Surrogate-model predictions

## hexagonal Os (0001) covered by TiSi2 (010) (Fddd)
ML-estimated r²SCAN+rVV10 results
work of separation: 4.73 J/m²

## monoclinic CoGe (001) covered by cubic ScB12 (100)
ML-estimated r²SCAN+rVV10 results
work of separation: 3.96 J/m²

## orthorhombic perovskite-type LaScO3 (001) with a Ni (001) overlayer
ML-estimated r²SCAN+rVV10 results
remark: this method failed a lab check: a work of adhesion's change between two substrates
work of separation: 1.84 J/m²

## orthorhombic Ir2Si (001) covered by tetragonal RuO2 (100)
ML-estimated r²SCAN+rVV10 results
work of separation: 2.35 J/m²

## tetragonal AgGaTe2 (101) covered by rhombohedral NiBr2 (0001)
ML-estimated r²SCAN+rVV10 results
work of separation: 0.22 J/m²

## cubic InAs (100) covered by hexagonal WC (10-10)
ML-estimated r²SCAN+rVV10 results
remark: this method failed a lab check: work of separation
work of separation: 2.17 J/m²

## trigonal CaZn2As2 (0001) covered by trigonal BiPO4 (10-10)
ML-estimated r²SCAN+rVV10 results
work of separation: 0.53 J/m²

## cubic Na2Te (110) covered by rhombohedral B (01-12)
ML-estimated r²SCAN+rVV10 results
work of separation: 0.85 J/m²